Surrogate-model predictions

PtSn(10-11) (P63/mmc)/Lu(0001) (P63/mmc) junction / ML-predicted r²SCAN+rVV10 / interface separation energy: 3.83 J m⁻²
R-3 Ba2BiSbO6(0001) on Cmcm Ta3N5(001) / ML-predicted r²SCAN+rVV10 / interface separation energy: 1.61 J m⁻²